Machine-learning estimates for known or invented materials (not calculations).

Calculations on Hg₂SbI (P2/c, No. 13) (temperature: 300) with ML-r2SCAN+rVV10 yield a mean lattice thermal conductivity with one isotope of each element at 300 K by the Boltzmann equation in r2SCAN of 0.39 W/(m K). With ML-r2SCAN, we obtain for Mg₈CsLu₂LiS₁₂ (Pm, No. 6) a mean lattice thermal conductivity with one isotope of each element at 300 K by the Boltzmann equation in r2SCAN of 2.73 W/(m K). Calculations on MgTm₂Se₄ spinel with ML-r2SCAN+rVV10 yield a mean lattice thermal conductivity with one isotope of each element at 300 K by the Boltzmann equation in r2SCAN of 5.7 W/(m K). With ML-r2SCAN+rVV10, we obtain for PrKSiS₄ (P2₁, No. 4) (at T = 300 K) an isotopically pure lattice thermal conductivity of 0.93 W/(m K). Calculations on Ga₂Al₂Ba₃N₆ (Cmc2₁, No. 36) (temperature: 300) with ML-r2SCAN yield a mean lattice thermal conductivity with one isotope of each element at 300 K by the Boltzmann equation in r2SCAN of 5.5 W/(m K). Calculations on ZrTmNaSe₄ (P2/c, No. 13) with ML-r2SCAN yield a mean lattice thermal conductivity with one isotope of each element at 300 K by the Boltzmann equation in r2SCAN of 1.81 W/(m K). Calculations on Rb₂GeO₂S (C2/c, No. 15) (at T = 300 K) with ML-r2SCAN yield an isotopically pure lattice thermal conductivity of 0.97 W/(m K). With ML-r2SCAN, we obtain for SrLi₂MnH₁₂Ir₂ (Amm2, No. 38) (at T = 300 K) an isotopically pure lattice thermal conductivity of 3.02 W/(m K). With ML-r2SCAN, we obtain for Pb₂Fe₂Ti₃O₁₀ (R-3, No. 148) (at T = 300 K) an isotopically pure lattice thermal conductivity of 3.08 W/(m K). Calculations on Sn₂ZnAl₂Ba₂Sb₄As₄ (I-4, No. 82) (temperature: 300) with ML-r2SCAN yield a mean lattice thermal conductivity with one isotope of each element at 300 K by the Boltzmann equation in r2SCAN of 0.94 W/(m K). With ML-r2SCAN, we obtain for K₂Ba₅O₈ (P-3m1, No. 164) (at T = 300 K) an isotopically pure lattice thermal conductivity of 1.46 W/(m K). With ML-r2SCAN+rVV10, we obtain for Ca3Y3AgS8 (R-3m) (at 300 K) an isotopically pure lattice thermal conductivity of 2.05 W/(m K). With ML-r2SCAN+rVV10, we obtain for In₂Cd₃S₆ (P3m1, No. 156) a mean lattice thermal conductivity with one isotope of each element at 300 K by the Boltzmann equation in r2SCAN of 2.68 W/(m K). With ML-r2SCAN, we obtain for HfEu₂O₅ (Cm, No. 8) (at T = 300 K) an isotopically pure lattice thermal conductivity of 5.7 W/(m K). With ML-r2SCAN+rVV10, we obtain for CdZn₃Mg₄Se₈ (Pmna, No. 53) (temperature: 300) a mean lattice thermal conductivity with one isotope of each element at 300 K by the Boltzmann equation in r2SCAN of 5.9 W/(m K). With ML-r2SCAN+rVV10, we obtain for In₇Al₁₆AsP₂₂ (Pm, No. 6) (at T = 300 K) an isotopically pure lattice thermal conductivity of 24.2 W/(m K). Calculations on CdInSbSe (R3m) (at 300 K) with ML-r2SCAN+rVV10 yield an isotopically pure lattice thermal conductivity of 5.9 W/(m K). With ML-r2SCAN+U, we obtain for MnCsF₃ (Pm-3m, No. 221) (at T = 300 K) an isotopically pure lattice thermal conductivity of 2.97 W/(m K). Calculations on MgPbF₆ (R-3, No. 148) (at T = 300 K) with ML-r2SCAN yield an isotopically pure lattice thermal conductivity of 4.8 W/(m K). With ML-r2SCAN+rVV10, we obtain for BiNa₂SbSe₄ (C2, No. 5) a mean lattice thermal conductivity with one isotope of each element at 300 K by the Boltzmann equation in r2SCAN of 0.92 W/(m K). Calculations on SiMo₂PtSe₃S₂ (C2/c, No. 15) with ML-r2SCAN+rVV10 yield a mean lattice thermal conductivity with one isotope of each element at 300 K by the Boltzmann equation in r2SCAN of 17.2 W/(m K). Calculations on InCu₂AsS₄ (I-42m, No. 121) (temperature: 300) with ML-r2SCAN yield a mean lattice thermal conductivity with one isotope of each element at 300 K by the Boltzmann equation in r2SCAN of 3.5 W/(m K). Calculations on PtCs₂Se₁₂ (P2₁3, No. 198) with ML-r2SCAN+rVV10 yield a mean lattice thermal conductivity with one isotope of each element at 300 K by the Boltzmann equation in r2SCAN of 0.302 W/(m K). Calculations on Lu17Al6TaO36 (P1) (at 300 K) with ML-r2SCAN yield an isotopically pure lattice thermal conductivity of 5.8 W/(m K).